ML estimates (not simulated directly).

We ran ML-r²SCAN on Cs5Li8Si4Au15 (space group P-3m1) and found that its intrinsic resistivity at 300 K is 59 micro-ohm cm.